amorphous NiYN (atomic ratio Ni:Y:N = 67:11:22) was studied in ML-r2SCAN (remark: a learned potential made the glass; the modulus is about 15% above a fully relaxed glass's), where its E equals 114 GPa.

Within ML-r2SCAN, amorphous CoHfAlN (atomic ratio Co:Hf:Al:N = 65:11:7:17) (remark: a learned potential made the glass; the modulus is about 15% above a fully relaxed glass's) is found to have an E of 157 GPa.

Within ML-r2SCAN, amorphous CoHfNbTa (atomic ratio Co:Hf:Nb:Ta = 71:12:10:7) (remark: a learned potential made the glass; the modulus is about 15% above a fully relaxed glass's) is found to have an E of 148 GPa.

amorphous Al–Hf–O (38.1 at.% Al, 1.6 at.% Hf and 60.3 at.% O) was studied in ML-r2SCAN+rVV10 (remark: a learned potential made the glass), where its E equals 164 GPa.

amorphous Sn–Ge–Ca–Al–O (21.1 at.% Sn, 7.7 at.% Ge, 4.2 at.% Ca, 2.1 at.% Al and 64.9 at.% O) was studied in ML-r2SCAN+rVV10 (remark: a learned potential made the glass), where its E equals 107 GPa.

amorphous Ta–Si–O (22.2 at.% Ta, 7.4 at.% Si and 70.4 at.% O) was studied in ML-r2SCAN+rVV10 (remark: a learned potential made the glass), where its E equals 83 GPa.

amorphous TaGaSe (atomic ratio Ta:Ga:Se = 44:22:34) was studied in ML-r2SCAN+rVV10 (remark: a learned potential made the glass), where its E equals 83 GPa.

Within ML-r2SCAN+rVV10, amorphous BTe (atomic ratio B:Te = 33:67) (remark: a learned potential made the glass) is found to have an E of 24.2 GPa.

Within ML-r2SCAN+rVV10, amorphous NiYNH (atomic ratio Ni:Y:N:H = 68:13:15:4, density 2.509 g/cm³) (remark: a learned potential made the glass) is found to have an E of 142 GPa.

amorphous Ti–Hf–Ge–O (27 at.% Ti, 5 at.% Hf, 1.3 at.% Ge and 66.7 at.% O) was studied in ML-r2SCAN+rVV10 (remark: a learned potential made the glass), where its E equals 126 GPa.

Within ML-r2SCAN+rVV10, amorphous Co68Ta32 oxide (remark: a learned potential made the glass) is found to have an E of 98 GPa.

amorphous K–Ge–In–O (34.8 at.% K, 13.8 at.% Ge, 2.6 at.% In and 48.8 at.% O) was studied in ML-r2SCAN+rVV10 (remark: a learned potential made the glass), where its E equals 33.8 GPa.

Within ML-r2SCAN+rVV10, amorphous Si–Ga–Al–O–N (27.6 at.% Si, 9.9 at.% Ga, 2 at.% Al, 35.7 at.% O and 24.8 at.% N) (remark: a learned potential made the glass) is found to have an E of 136 GPa.

Within ML-r2SCAN+rVV10, amorphous ZrSnSbSe (atomic ratio Zr:Sn:Sb:Se = 31:11:17:41) (remark: a learned potential made the glass) is found to have an E of 49.0 GPa.

amorphous MgN (atomic ratio Mg:N = 48:52, density 2.637 g/cm³) was studied in ML-r2SCAN+rVV10 (remark: a learned potential made the glass), where its E equals 170 GPa.

Within ML-r2SCAN+rVV10, amorphous Zr–Hf–O–N (20.6 at.% Zr, 17.5 at.% Hf, 33.4 at.% O and 28.5 at.% N) (remark: a learned potential made the glass) is found to have an E of 156 GPa.

Within ML-r2SCAN+rVV10, amorphous GeSiSe (atomic ratio Ge:Si:Se = 41:4:55) (remark: a learned potential made the glass) is found to have an E of 25.4 GPa.

Within ML-r2SCAN+rVV10, amorphous Si80B15Ni5 oxide (remark: a learned potential made the glass) is found to have an E of 57 GPa.

Within ML-r2SCAN+rVV10, amorphous La–Si–O–N (20.1 at.% La, 17.8 at.% Si, 54.6 at.% O and 7.4 at.% N) (remark: a learned potential made the glass) is found to have an E of 83 GPa.

Within ML-r2SCAN+rVV10, amorphous Al72N28 at 2.382 g/cm³ (remark: a learned potential made the glass) is found to have an E of 150 GPa.

amorphous B–Hf–P–O (19 at.% B, 13.3 at.% Hf, 3.6 at.% P and 64.1 at.% O) was studied in ML-r2SCAN+rVV10 (remark: a learned potential made the glass), where its E equals 72 GPa.

Within ML-r2SCAN+rVV10, amorphous GeSiTe (atomic ratio Ge:Si:Te = 43:28:29) (remark: a learned potential made the glass) is found to have an E of 51.9 GPa.

amorphous FeNbP (atomic ratio Fe:Nb:P = 71:18:11) was studied in ML-r2SCAN (remark: a learned potential made the glass; the modulus is about 15% above a fully relaxed glass's), where its E equals 145 GPa.

Within ML-r2SCAN, amorphous ZrBP (atomic ratio Zr:B:P = 27:60:13) (remark: a learned potential made the glass; the modulus is about 15% above a fully relaxed glass's) is found to have an E of 200 GPa.

amorphous Y–Al–O (37.6 at.% Y, 2.4 at.% Al and 60 at.% O) was studied in ML-r2SCAN+rVV10 (remark: a learned potential made the glass), where its E equals 112 GPa.

amorphous Sn55Zn37W8 oxide was studied in ML-r2SCAN+rVV10 (remark: a learned potential made the glass), where its E equals 111 GPa.

amorphous Al36Zr31Zn19Si14 oxide was studied in ML-r2SCAN+rVV10 (remark: a learned potential made the glass), where its E equals 120 GPa.

amorphous BaSiSeS (atomic ratio Ba:Si:Se:S = 27:15:30:28) was studied in ML-r2SCAN+rVV10 (remark: a learned potential made the glass), where its E equals 25.5 GPa.

Within ML-r2SCAN+rVV10, amorphous AlTeSe (atomic ratio Al:Te:Se = 12:13:75) (remark: a learned potential made the glass) is found to have an E of 16.3 GPa.

amorphous Hf–Ba–O–N (26.6 at.% Hf, 15.7 at.% Ba, 35.2 at.% O and 22.5 at.% N) was studied in ML-r2SCAN+rVV10 (remark: a learned potential made the glass), where its E equals 81 GPa.

amorphous Sb40As13P8Te39 was studied in ML-r2SCAN+rVV10 (remark: a learned potential made the glass), where its E equals 24.2 GPa.

Within ML-r2SCAN+rVV10, amorphous Zr–Hf–O–N (22.3 at.% Zr, 13.7 at.% Hf, 48 at.% O and 16 at.% N) (remark: a learned potential made the glass) is found to have an E of 152 GPa.